Machine-learning estimates, not calculations

Q: What does ML-estimated r2SCAN give for vacancy-assisted Cl on As sites (with V_As) carrying total charge +3 in GaAs (F-43m) (zinc-blende)?
A: The activation energy for migration is 2.33 eV.

Task: estimate the estimated HSE06 result for a complex of the Nb-on-Hf substitution and Nb substituting for Hf at nearest-neighbour separation in monoclinic HfO2.
Answer: binding energy (positive if they attract) (Nb_Hf(-1) + Nb_Hf(-1) → Nb_Hf–Nb_Hf(-2)) -0.09 eV

Q: What does ML-HSE06 give for Ge at a site normally held by Si as a nearest neighbour of the Ga_C substitutional defect in 4H-SiC?
A: The binding energy of the +2 complex is 0.12 eV.

Task: estimate the ML-HSE06 result for As at a Si site next to Hf at a Si site in α-quartz SiO2.
Answer: association energy for As_Si(-1) + Hf_Si(0) → As_Si–Hf_Si(-1) 0.81 eV

Task: estimate the ML-HSE06 result for Ti occupying one Y site immediately neighbouring Ti on the Y sublattice in cubic Y2O3.
Answer: binding energy associated with Ti_Y(-1) + Ti_Y(-1) → Ti_Y–Ti_Y(-2) 0.12 eV

Q: What does ML-estimated HSE06 give for Re at a site normally held by Ga and one Al atom in place of a host Ga atom on neighbouring sites in wurtzite GaN (remark: shallow levels aren't counted)?
A: The E_C − ε(0/-1) is 0.2 eV.

Task: estimate the surrogate HSE06 result for an extra N atom between lattice sites directly beside the Re-on-Al substitution in θ-Al2O3.
Answer: pair binding energy (Re_Al(+1) + N_i(-1) → Re_Al–N_i(0)) 1.46 eV

Task: estimate the ML-estimated HSE06 result for the nearest-neighbour configuration of Ge at a site normally held by Zr and K at a site normally held by Zr in monoclinic ZrO2 (P21/c).
Answer: association energy for Ge_Zr(0) + K_Zr(+1) → Ge_Zr–K_Zr(+1) 1.36 eV

Task: estimate the ML-HSE06 result for a single Mo atom replacing In and substitutional Ti on the Ga site side by side in CuAu-type InGaAs2 (an ordered alloy).
Answer: binding energy for Mo_In(0) + Ti_Ga(+1) → Mo_In–Ti_Ga(+1) 0.04 eV

Task: estimate the estimated HSE06 result for substitutional Lu on the Ga site directly beside substitutional Ba on the Ga site in zinc-blende GaSb.
Answer: stabilization energy of the pair in Ba_Ga(-1) + Lu_Ga(0) → Ba_Ga–Lu_Ga(-1) -0.04 eV

Q: What does estimated HSE06 give for the Se_N-Li_i complex in 2H-AlN (remark: shallow levels aren't counted)?
A: The E_C − ε(+2/+1) is 1.04 eV.

Q: What does ML-predicted HSE06 give for interstitial Fe next to interstitial Ni in Si-I?
A: The binding energy, neutral complex from neutral partners is 0.18 eV.